Machine-learning estimates, not calculations

According to surrogate r²SCAN+rVV10, a film of FeCo (110) on Au (100) has a work of interfacial separation of 3.39 J/m².
At the surrogate r²SCAN+rVV10 level, a film of Be (0001) on V<sub>3</sub>Si (100) shows a work of interfacial separation of 3.4 J/m².
According to surrogate r²SCAN+rVV10, a film of ErMg (100) on TiN (100) has a work of interfacial separation of 2.11 J/m².
At the surrogate r²SCAN+rVV10 level, a film of LiTl (111) on OsP<sub>2</sub> (010) (remark: this method failed a lab check: work of separation) shows a work of interfacial separation of 1.79 J/m².
At the surrogate r²SCAN+rVV10 level, P63mc Ru7B3(11-20) on Pnma Ru2Si(010) shows a work of interfacial separation of 4.86 J/m².
According to surrogate r²SCAN+rVV10, a film of PtSi (101) on Li (110) has a work of interfacial separation of 2.65 J/m².
According to surrogate r²SCAN+rVV10, Fm-3m LiCl(100) on R-3m NiCl2(0001) has a work of interfacial separation of 0.22 J/m².
At the surrogate r²SCAN+rVV10 level, a film of TiSi<sub>2</sub> (010) (Cmcm) on NdS<sub>2</sub> (010) (remark: this method failed a lab check: work of separation) shows a work of interfacial separation of 1.9 J/m².
According to surrogate r²SCAN+rVV10, a film of CaO<sub>2</sub>H<sub>2</sub> (0001) on t-HfO<sub>2</sub> (001) has a work of interfacial separation of 0.48 J/m².
According to surrogate r²SCAN+rVV10, a film of NiGe (001) on CuAu (110) has a work of interfacial separation of 2.39 J/m².
At the surrogate r²SCAN+rVV10 level, a film of Ge (110) on YScO<sub>3</sub> (001) shows a work of interfacial separation of 1.54 J/m².
At the surrogate r²SCAN+rVV10 level, a film of Ta<sub>5</sub>Si<sub>3</sub> (110) on AgAlTe<sub>2</sub> (110) (remark: this method failed a lab check: work of separation) shows a work of interfacial separation of 2.17 J/m².
At the surrogate r²SCAN+rVV10 level, a film of Nb<sub>2</sub>B<sub>3</sub> (010) on YAg (110) shows a work of interfacial separation of 2.9 J/m².
At the surrogate r²SCAN+rVV10 level, a film of FeNi<sub>3</sub> (100) on Si<sub>3</sub>Ge (110) [diamond structure (100)] (remark: this method failed a lab check: work of separation) shows a work of interfacial separation of 4 J/m².
At the surrogate r²SCAN+rVV10 level, Sc (0001) deposited on Zr-terminated aluminium diboride-structured ZrB<sub>2</sub> (0001) (remark: this method has passed no lab check, and failed one on pairs that react) shows a work of separation (WoS) of 3.41 J/m².
According to surrogate r²SCAN+rVV10, Fd-3m Bi2Ru2O7(110) on Cmcm CaSO4(010) (remark: this method failed a lab check: work of separation) has a work of interfacial separation of 0.52 J/m².
According to surrogate r²SCAN+rVV10, a film of Co<sub>2</sub>MnGe (100) on VRh<sub>3</sub> (100) has a work of interfacial separation of 5.03 J/m².
According to surrogate r²SCAN+rVV10, a film of ThN (100) on Sr<sub>2</sub>Ru<sub>3</sub>O<sub>10</sub> (10-1) has a work of interfacial separation of 5.33 J/m².
According to surrogate r²SCAN+rVV10, F-43m VFeSb(110) on C2/c Ba2ZnO3(001) has a work of interfacial separation of 1.58 J/m².
According to surrogate r²SCAN+rVV10, a film of Rh (100) on CsCl (110) (remark: this method failed a lab check: work of separation) has a work of interfacial separation of 0.69 J/m².
At the surrogate r²SCAN+rVV10 level, a film of ZrPtGe (001) on Si (111) (remark: this method failed a lab check: work of separation) shows a work of interfacial separation of 3.27 J/m².
At the surrogate r²SCAN+rVV10 level, F-43m CdSe(110) on Immm RbO(001) shows a work of interfacial separation of 0.3 J/m².
According to surrogate r²SCAN+rVV10, a film of PrPt<sub>2</sub> (111) on Ba<sub>2</sub>ZrO<sub>4</sub> (110) (remark: this method failed a lab check: work of separation) has a work of interfacial separation of 1.58 J/m².
According to surrogate r²SCAN+rVV10, a film of CuAl (10-1) on Pd<sub>4</sub>Se (100) has a work of interfacial separation of 4.21 J/m².